Read every value below as a machine-learned estimate of what the stated method would give, not as a calculation or measurement. Some random noise has been added.

Turning to interstitial Ti at the plane of contact between La and Si(100) (remark: an idealized interface), the surrogate r2SCAN interface segregation energy amounts to about -1.05 eV.
For the segregation energy of the Co interstitial at the interface that Si(100) forms with Re (hcp) (remark: an idealized interface), surrogate r2SCAN yields -2.7 eV.
The surrogate r2SCAN prediction for the segregation energy (energy change on moving the dopant from inside the semiconductor to its most stable interface site) of the Al (fcc)/Si(111) heterointerface hosting interstitial Na (remark: an idealized interface) is -1.93 eV.
With surrogate r2SCAN, the segregation energy (final minus initial energy as the dopant leaves the semiconductor interior for the best interface site) for an extra Fe atom between lattice sites located at the Si(110)/Pt boundary (remark: an idealized interface) is -1.61 eV.
Q: What is the surrogate r2SCAN segregation energy (negative when the best interface site is more stable than a site inside the semiconductor) for Cr at an interstitial site at the junction of RhGe and SiGe(110) (remark: an idealized interface)? A: -2.1 eV.
In this work, the solute segregation energy (energy with the dopant at its preferred interface site less that with it in the semiconductor) for interstitial Pt in the interfacial region of PdGe/Si(111) (remark: an idealized interface) at the surrogate r2SCAN level is about -1.3 eV.
Modelling Se on the Si sublattice at the Si(100) face beneath a layer of BaSi (relaxed from COD 2311051) (remark: an idealized interface) with surrogate r2SCAN, one finds that the minimum segregation energy (interface minus semiconductor interior, at the most favourable site) is -3.1 eV.
[surrogate r2SCAN] The bulk-to-interface segregation energy for the Se_Ge substitutional defect at the Ge(100) face beneath a layer of Ti (remark: an idealized interface) is -3.6 eV.
We consider one Sb atom in place of a host Si atom at an interface site in the CuS₂ (relaxed from COD 9000742)/Si(110) stack (remark: an idealized interface), for which the surrogate r2SCAN segregation energy per dopant atom is -0.79 eV.
For the TiAl/Si(100) heterointerface hosting In at a site normally held by Si (remark: an idealized interface), we find the surrogate r2SCAN segregation energy (final minus initial energy as the dopant leaves the semiconductor interior for the best interface site) to be -1.42 eV.
The value we adopt for the surrogate r2SCAN segregation energy (negative when the best interface site is more stable than a site inside the semiconductor) of one Sc atom in an interstitial position located at the Ge(110)/RhSi (FeSi type) boundary (remark: an idealized interface) is -3.0 eV.
We report the surrogate r2SCAN energy of segregation (dopant at the optimal interface site minus dopant in the semiconductor) for Bi substituting for Ge sitting between the Sb (arsenic type) film and the Ge(100) surface (remark: an idealized interface) as -1.3 eV.
Our surrogate r2SCAN estimate of the interfacial segregation energy (energy at the preferred interface site, taking the semiconductor interior as zero) for the Cr interstitial at the plane of contact between Hf (hcp) and Si(100) (remark: an idealized interface) is -1.8 eV.
Note that the surrogate r2SCAN interface segregation energy for the Se_Si substitutional defect at the boundary between SiGe(100) and a film of a-SrO (remark: an idealized interface; a learned potential made the glass) is about -0.8 eV.
The surrogate r2SCAN data give the segregation energy for the Ru interstitial at the boundary between Si(111) and a film of YS (remark: an idealized interface) as about -1.0 eV.
Checked the surrogate r2SCAN segregation energy (negative when the best interface site is more stable than a site inside the semiconductor) for S occupying one Si site where Sb meets Si(111) (remark: an idealized interface) and got about -1.44 eV.
